Estimated by a model fitted to DFT

When the (Ca(In)–S(O)) defect complex in cubic indium oxide is calculated with ML-predicted HSE06, the binding energy (positive if they attract) (Fermi level at the host's own trapped hole's level) is 2.34 eV.

We ran ML-HSE06 on the (B(Si)–Co(i)) defect complex in 3C-silicon carbide (remark: shallow levels aren't counted) and found that its transition level above valence band (+1/0) is 1.52 eV.

When Ta on W's site next to Ti on W's site in 2H-WS2 (P63/mmc) is calculated with surrogate HSE06, the binding energy (positive if they attract) (Ta_W(-1) + Ti_W(-1) → Ta_W–Ti_W(-2)) is -0.57 eV.

We ran ML-HSE06 on the (Al(N)–As(N)) defect complex in wurtzite aluminum nitride and found that its binding energy (positive if they attract) (Al_N(+1) + As_N(0) → Al_N–As_N(+1)) is 1.06 eV.

We ran ML-predicted HSE06 on the (Ag(Si)–B(Ge)) defect complex in zinc-blende SiGe (an ordered alloy) (remark: shallow levels aren't counted) and found that its transition level below conduction band (0/-1) is 0.78 eV.

We ran ML-predicted HSE06 on the (La(Hf)–Mo(Hf)) defect complex in monoclinic hafnium oxide (P21/c, no. 14) (remark: shallow levels aren't counted) and found that its transition level above valence band (-1/-2) is 4.76 eV.

When a pair made of substitutional Bi and a vanadium interstitial defect in c-silicon is calculated with estimated HSE06, the binding energy (positive if they attract) (Bi_Si(0) + vanadium_i(0) → Bi_Si–vanadium_i(0)) is 0.55 eV.

We ran estimated HSE06 on the (S(Ge)–Zn(Ge)) defect complex in alpha-germanium and found that its binding energy (positive if they attract) (between neutral defects) is 2.47 eV.

When the (N(O)–Li(i)) defect complex in fluorite ceria is calculated with ML-HSE06, the binding energy (positive if they attract) (N_O(-1) + Li_i(+1) → N_O–Li_i(0)) is 0.42 eV.

We ran ML-estimated HSE06 on the (Mn(Sr)–Sc(Ti)) defect complex in tetragonal strontium titanate (remark: shallow levels aren't counted) and found that its transition level above valence band (+2/+1) is 0.4 eV.

We ran ML-estimated HSE06 on the (Be(Al)–Zn(Al)) defect complex in alpha-alumina (R-3c, no. 167) and found that its binding energy (positive if they attract) (Be_Al(0) + Zn_Al(-1) → Be_Al–Zn_Al(-1)) is 0.27 eV.

When the (Cd(Si)–Si(i)) defect complex in zircon-type ZrSiO4 is calculated with ML-estimated HSE06 (remark: shallow levels aren't counted), the transition level below conduction band (0/-2) is 0.8 eV.

We ran surrogate HSE06 on the (C(Si)–Se(O)) defect complex in alpha-quartz silica and found that its binding energy (positive if they attract) (Fermi level at the conduction band's bottom) is 2.1 eV.

We ran estimated HSE06 on interstitial Nb (Nb(i)) diffusion in lanthanum aluminate (R-3c, no. 167) (rhombohedral, q = +3) and found that its migration barrier is 2.06 eV.

We ran ML-estimated HSE06 on the (As(Ge)–Sn(Ge)) defect complex in argutite (germanium dioxide) and found that its binding energy (positive if they attract) (As_Ge(-1) + Sn_Ge(0) → As_Ge–Sn_Ge(-1)) is 0.01 eV.

We ran ML-HSE06 on the (Si(N)–Fe(i)) defect complex in hexagonal boron nitride and found that its binding energy (positive if they attract) (Si_N(0) + Fe_i(+1) → Si_N–Fe_i(+1)) is 2.36 eV.

We ran surrogate HSE06 on P on C's site next to interstitial Be in C (Fd-3m) (remark: shallow levels aren't counted) and found that its transition level above valence band (0/-1) is 5.11 eV.

We ran ML-r²SCAN on Nb migration by the interstitial mechanism in HfSiO4 (I41/amd) (zircon-type, charge +5) and found that its migration barrier is 1.22 eV.

When the (Te(O)–Co(i)) defect complex in rutile titanium dioxide (P42/mnm, no. 136) is calculated with estimated HSE06 (remark: shallow levels aren't counted), the transition level above valence band (+7/+5) is 0.77 eV.

When the (Na(Si)–Si(N)) defect complex in beta-silicon nitride is calculated with ML-estimated HSE06, the binding energy (positive if they attract) (Na_Si(0) + Si_N(+1) → Na_Si–Si_N(+1)) is 6.06 eV.

When the (Re(Ga)–Y(Ga)) defect complex in alpha-gallium nitride is calculated with ML-estimated HSE06 (remark: shallow levels aren't counted), the transition level above valence band (+2/+1) is 1.61 eV.

We ran ML-predicted HSE06 on the (Ti(Ga)–F(i)) defect complex in IGZO (P2/m, no. 10) (an ordered alloy) and found that its binding energy (positive if they attract) (between neutral defects) is 2.72 eV.

When diffusion of Sn-site Cu via Sn vacancies in tin dioxide (P42/mnm, no. 136) (rutile, q = -6) is calculated with surrogate r²SCAN, the migration barrier is 1.92 eV.

We ran ML-HSE06 on the (La(Zr)–P(Zr)) defect complex in m-zirconia (remark: shallow levels aren't counted) and found that its transition level above valence band (0/-2) is 4.38 eV.

When the (Y(Ga)–V(Ga)) defect complex in zinc-blende gallium arsenide (F-43m, no. 216) is calculated with ML-HSE06, the binding energy (positive if they attract) (Y_Ga(0) + v_Ga(-1) → Y_Ga–v_Ga(-1)) is 0.41 eV.

When the (Cu(Ga)–Se(O)) defect complex in monoclinic gallium oxide is calculated with estimated HSE06, the binding energy (positive if they attract) (Cu_Ga(-1) + Se_O(0) → Cu_Ga–Se_O(-1)) is 0.8 eV.

We ran estimated HSE06 on the (Al(La)–B(La)) defect complex in hexagonal lanthanum oxide (P-3m1, no. 164) and found that its binding energy (positive if they attract) (Fermi level at the conduction band's bottom) is 0.28 eV.

We ran ML-predicted HSE06 on interstitial Hf (Hf(i)) diffusion in zinc sulfide (F-43m, no. 216) (zinc-blende, q = +1) and found that its migration barrier is 1.47 eV.

We ran estimated HSE06 on the (Se(P)–H(i)) defect complex in zinc-blende gallium phosphide (remark: shallow levels aren't counted) and found that its transition level above valence band (+2/0) is 0.66 eV.

When the (Ca(Mo)–H(i)) defect complex in molybdenite (molybdenum disulfide) (P63/mmc, no. 194) is calculated with ML-estimated HSE06, the binding energy (positive if they attract) (Fermi level at the conduction band's bottom) is 0.66 eV.

We ran ML-HSE06 on Al on Zr's site next to I on O's site in HfZrO4 (Pc) (an ordered alloy) and found that its binding energy (positive if they attract) (Al_Zr(-1) + I_O(+1) → Al_Zr–I_O(0)) is 1.56 eV.